Q: What does ML-r2SCAN give for RbSn2(PO4)3 (P42/mcm)?
A: The bulk elastic modulus is 109 GPa.

Task: estimate the ML-r2SCAN+U result for orthorhombic Ni2Ga2O5 (I212121).
Answer: bulk elastic modulus 200 GPa

Q: What does ML-r2SCAN give for tetragonal TmMo2Cr4 (I4/mmm)?
A: The bulk elastic modulus is 116 GPa.

Task: estimate the ML-r2SCAN result for cubic ScRh2Zn (Fm-3m).
Answer: bulk elastic modulus 168 GPa

Task: estimate the ML-r2SCAN+rVV10 result for triclinic La14Sn2Sb9 (P-1).
Answer: bulk elastic modulus 54 GPa

Task: estimate the ML-r2SCAN+U result for rhombohedral NaCrF6 (R-3).
Answer: bulk elastic modulus 14.6 GPa

Q: What does ML-r2SCAN give for monoclinic Rb2SiBr4 (P21/m)?
A: The bulk elastic modulus is 10.0 GPa.

Task: estimate the ML-r2SCAN result for tetragonal VBi5In4 (P4/mmm).
Answer: bulk elastic modulus 45.2 GPa